Wherever a method is named below, the value is a machine-learned estimate of what it would give, not a calculation or measurement. Some random noise has been added.

ML-predicted HSE06 predicts the binding energy E_b (positive = bound) for neutral pair from neutral constituents for a N–Li defect pair (N(i)–Li(Hf)) in m-HfO2 to be about 3.2 eV.
ML-predicted HSE06 puts the binding energy (positive if they attract) (between neutral defects) for a vacancy on the cerium sublattice paired with a sodium interstitial defect in fluorite CeO2 at 4.57 eV.
As for a vacancy of B next to Ga on B's site in BN (F-43m), the binding energy (neutral defects, energy cost of separating the pair) with ML-predicted HSE06 comes out at about 1.6 eV.
In ML-predicted HSE06, the pair binding energy for neutral defects (energy cost of separating the pair) associated with a Mn–W defect pair (Mn_Al–W_i) in alpha-aluminium oxide is 4.0 eV.
In the case of a nearest-neighbor Ag(i)–Ru(Al) pair in rhombohedral LaAlO3, the binding energy (positive if they attract) (between neutral defects) from ML-predicted HSE06 is 0.7 eV.
At the ML-predicted HSE06 level, the pairing energy (neutral defects, energy released on pairing) for an Au-on-Ge substitution neighboring the Ge vacancy in tetragonal GeO₂ is 1.9 eV.
If you need the pairing energy for neutral defects (energy cost of separating the pair) for Zr on Ga's site next to interstitial W in β-Ga2O3 (C2/m), ML-predicted HSE06 gives -0.4 eV.
Checked the ML-predicted HSE06 binding energy (positive if they attract) (between neutral defects) for a vacancy–titanium defect pair (V_O–Ti_Sc) in C-type scandium oxide and got about -0.1 eV.
The predicted E_bind for neutral pair from neutral constituents (positive if bound) for selenium at the nitrogen position complexed with tungsten at an interstitial site in h-BN (No. 194), using ML-predicted HSE06, is 0.9 eV.
We consider a vacancy of Be next to Cr on Be's site in wurtzite BeO (P63mc), for which the ML-predicted HSE06 pair binding energy (isolated defects minus complex) for neutral pair from neutral constituents is about 8.2 eV.
If ML-predicted HSE06 is used for a Na dopant on a Zn site next to a W dopant on a Zn site in cubic zinc telluride, the resulting association energy (energy cost of separating the pair) for neutral defects is 2.1 eV.
For reference, the ML-predicted HSE06 pair binding energy for neutral defects (positive = bound) for a vacancy–Pd defect pair (V_O–Pd_Sn) in α-tin monoxide (P4/nmm) is 1.66 eV.
What does ML-predicted HSE06 give for the E_b (neutral pair from neutral constituents, energy cost of separating the pair) of Br on N's site next to interstitial vanadium in wurtzite GaN (P63mc)? -0.2 eV.
